# ML estimates for known or invented materials (not calculations)

We ran ML-r2SCAN on PdHF<sub>4</sub> (space group #160) and found that its speed of sound (longitudinal) is 3.74 km s⁻¹.
We ran ML-r2SCAN+rVV10 on Sr<sub>6</sub>Sb<sub>2</sub>ON (space group #225) and found that its speed of sound (longitudinal) is 4.53 km s⁻¹.
When Sr6Mg7H26 (space group C2/m) is calculated with ML-r2SCAN, the speed of sound (longitudinal) is 5.83 km s⁻¹.
We ran ML-r2SCAN on Ta<sub>4</sub>Re<sub>3</sub>W (space group #123) and found that its speed of sound (longitudinal) is 5.00 km s⁻¹.
We ran ML-r2SCAN on LaAgNF (space group #2) and found that its speed of sound (longitudinal) is 4.16 km s⁻¹.
We ran ML-r2SCAN+rVV10 on Ge<sub>2</sub>Se<sub>3</sub>S (space group #142) and found that its speed of sound (longitudinal) is 2.75 km s⁻¹.
When SnHg (space group #71) is calculated with ML-r2SCAN, the speed of sound (longitudinal) is 2.63 km s⁻¹.
When ScRh<sub>4</sub>CuIn<sub>2</sub> (space group #123) is calculated with ML-r2SCAN, the speed of sound (longitudinal) is 5.17 km s⁻¹.
When Sr<sub>4</sub>ZrNb<sub>5</sub>Ga<sub>6</sub>Cu<sub>2</sub> (space group #69) is calculated with ML-r2SCAN, the speed of sound (longitudinal) is 4.52 km s⁻¹.
When MnPd<sub>6</sub>Zn<sub>5</sub> (space group #65) is calculated with ML-r2SCAN, the speed of sound (longitudinal) is 4.84 km s⁻¹.
When Ba<sub>3</sub>Ag<sub>4</sub>Sn<sub>8</sub> (space group #12) is calculated with ML-r2SCAN, the speed of sound (longitudinal) is 3.33 km s⁻¹.
When Ti<sub>4</sub>ScN<sub>2</sub> (space group #63) is calculated with ML-r2SCAN, the speed of sound (longitudinal) is 8.20 km s⁻¹.
We ran ML-r2SCAN+rVV10 on KCdI<sub>3</sub> (space group #62) and found that its speed of sound (longitudinal) is 2.46 km s⁻¹.
When Re<sub>3</sub>AsPd<sub>2</sub> (space group #229) is calculated with ML-r2SCAN, the speed of sound (longitudinal) is 4.83 km s⁻¹.
When BeCuNi<sub>4</sub>IrPt<sub>7</sub> (space group #216) is calculated with ML-r2SCAN, the speed of sound (longitudinal) is 4.67 km s⁻¹.
We ran ML-r2SCAN+U on Ba2AlTaO6 (space group I4/mmm) and found that its speed of sound (longitudinal) is 6.45 km s⁻¹.